Calculated results with some random noise added

crystal  space group  system  functional  remark  result
Ga2O3  C2/m  H migration by the interstitial mechanism, β-phase, charge +1  approximate DFT-r2SCAN  -  migration barrier Em in the [0 1 0] direction 0.69 eV
α-quartz germanium dioxide  P3121  N_O-H_i complex  approximate DFT-HSE06  -  double donor level (2+/1+) below Ec 5.72 eV
4H-silicon carbide  -  Ti_Si-O_i complex  approximate DFT-HSE06  -  Eb (positive = bound) for Ti_Si^{0} + O_i^{0} -> (Ti_Si–O_i)^{0} 1.41 eV
diamond (carbon)  -  Mg_C-C_i complex  approximate DFT-HSE06  Mg_C–C_i(0) has rearranged away from the named sites  Eb (positive = bound) for neutral defects 4.49 eV